# Estimates from a network trained on simulations for materials that may not exist

* nickel (001) on a dimolybdenum carbide (111) (ζ-Fe2N type) substrate: ML-r2SCAN+rVV10 (remark: this method failed a lab check) work of separation 4.08 J/m²
* a-(SiO2)0.737(B2O3)0.129(SrO)0.094(Al2O3)0.041: ML-r2SCAN with HSE06's shift (remark: a learned potential made the glass; this method failed a lab check) estimated Tauc gap 7.23 eV
* In3AsS6 [P-1], Si on S's site: an ML model of the study of a defect (r2SCAN+rVV10, against HSE06's band edges, with one trapped carrier's self-interaction removed) (remark: further charges may be stable) defect's formation energy in mid-gap, under the growth that favours it 2.95 eV
* Hf2MoGa5 [I4/mmm], (112) surface: an ML model of the study of adsorption in HSE06 (starting from r2SCAN's structures) adsorption energy of COOH by HSE06 -1.80 eV